Estimated by a model fitted to DFT

Within ML-predicted r²SCAN+rVV10, a hexagonal ScB$_{2}$(0001)/cubic Na$_{2}$Se(110) junction (remark: this method failed a lab check: work of separation) is found to have a work of separation of 1.23 J m⁻².

Within ML-predicted r²SCAN+rVV10, a cubic CoGa(110)/orthorhombic K$_{2}$S$_{3}$(110) junction (remark: this method failed a lab check: work of separation) is found to have a work of separation of 0.85 J m⁻².

Within ML-predicted r²SCAN+rVV10, Cmcm FeAl6(001) on Fd-3m Ge(110) (remark: this method failed a lab check: work of separation) is found to have a work of separation of 1.8 J m⁻².

P42/mnm CrO2(110) on P6/mmm FeSn(10-10) was studied in ML-predicted r²SCAN+rVV10, where its work of separation equals 1.3 J m⁻².

P63/mmc NbSe2(0001) on I4/mmm ZrH2(101) was studied in ML-predicted r²SCAN+rVV10, where its work of separation equals 1.44 J m⁻².

Within ML-predicted r²SCAN+rVV10, an orthorhombic Cu$_{2}$GeTe$_{3}$(010)/zinc-blende AlSb(110) junction (remark: this method failed a lab check: work of separation) is found to have a work of separation of 1.1 J m⁻².

Within ML-predicted r²SCAN+rVV10, a fcc Al(100)/rhombohedral RbErS$_{2}$(0001) junction (remark: this method failed a lab check: work of separation) is found to have a work of separation of 0.23 J m⁻².

Within ML-predicted r²SCAN+rVV10, Fm-3m ZrB12(111) on Fm-3m Ag(111) is found to have a work of separation of 2.25 J m⁻².

a tetragonal Hf$_{3}$Si$_{2}$(100)/orthorhombic Ta$_{3}$I$_{7}$(001) junction was studied in ML-predicted r²SCAN+rVV10 (remark: this method failed a lab check: work of separation), where its work of separation equals 0.98 J m⁻².

a C15 YPt$_{2}$(111)/L12 NbRh$_{3}$(111) junction was studied in ML-predicted r²SCAN+rVV10, where its work of separation equals 4.23 J m⁻².

Within ML-predicted r²SCAN+rVV10, a cubic TaN(100)/cubic YIr$_{2}$(111) junction is found to have a work of separation of 2.83 J m⁻².

a bcc Nb(110)/cubic GaAs(111)A junction was studied in ML-predicted r²SCAN+rVV10 (remark: this method failed a lab check: work of separation), where its work of separation equals 2.5 J m⁻².

a trigonal Co$_{2}$AlSi$_{2}$(0001)/hexagonal LaBr$_{3}$(10-10) junction was studied in ML-predicted r²SCAN+rVV10 (remark: this method failed a lab check: work of separation), where its work of separation equals 0.26 J m⁻².

a cubic ZrMo$_{2}$(110)/cubic LaZn(110) junction was studied in ML-predicted r²SCAN+rVV10, where its work of separation equals 3.15 J m⁻².

Within ML-predicted r²SCAN+rVV10, HoRh(111) [Pm-3m]/LiCoO2(0001) [R-3m] (remark: this method failed a lab check: work of separation) is found to have a work of separation of 2.26 J m⁻².

a marcasite-type CuSe$_{2}$(010)/cubic CoSi$_{2}$(111) junction was studied in ML-predicted r²SCAN+rVV10, where its work of separation equals 1.14 J m⁻².

a hexagonal Zr$_{3}$Al$_{3}$C$_{5}$(0001)/fcc Ag(100) junction was studied in ML-predicted r²SCAN+rVV10, where its work of separation equals 2.45 J m⁻².

Within ML-predicted r²SCAN+rVV10, a hexagonal Tc(10-11)/hexagonal CaAgAs(10-10) junction (remark: this method failed a lab check: work of separation) is found to have a work of separation of 2.77 J m⁻².

I41/amd YSi2(001) on Pm-3m LaZn(100) was studied in ML-predicted r²SCAN+rVV10, where its work of separation equals 2.57 J m⁻².

Within ML-predicted r²SCAN+rVV10, a hexagonal Nb$_{3}$S$_{4}$(10-10)/tetragonal BaTiO$_{3}$(110) junction (remark: this method failed a lab check: work of separation) is found to have a work of separation of 1.39 J m⁻².

Fd-3m PrMg2(110) on Pnma Cr3C2(101) was studied in ML-predicted r²SCAN+rVV10, where its work of separation equals 3.25 J m⁻².

a tetragonal CoPt(101)/trigonal SrSb$_{2}$O$_{6}$(11-20) junction was studied in ML-predicted r²SCAN+rVV10 (remark: this method failed a lab check: work of separation), where its work of separation equals 1.68 J m⁻².

Ir(001)/Ti$_{2}$N(101) was studied in ML-predicted r²SCAN+rVV10 (remark: this method has passed no lab check, and failed one on pairs that react), where its work of separation equals 4.6 J m⁻².

a tetragonal MnPd(001)/cubic PtP$_{2}$(100) junction was studied in ML-predicted r²SCAN+rVV10 (remark: this method failed a lab check: work of separation), where its work of separation equals 3.13 J m⁻².